These calculated values have been blurred a little, so none is exact

TiO2 in I41/amd, diffusion of the S_{O}-V_{O} complex, anatase, charge state +2 by approximate r²SCAN => 3D migration barrier 1.81 eV
ZnO, hafnium hopping between interstitial positions, charge state +4 by approximate HSE => migration energy barrier Em parallel to the (0 0 1) plane 2.04 eV